# Approximate values from a learned model for known or invented materials (not calculations)

| formula | theory | remark | work of separation [J/m²] |
|---|---|---|---|
| film of cubic SrO(100) on fcc Cu(100) | ML-r2SCAN+rVV10 | this method failed a lab check | 1.0 |
| Pm-3m SrTl(110) on Pm-3m Sr3BiN(110) | ML-r2SCAN+rVV10 | this method failed a lab check | 0.9 |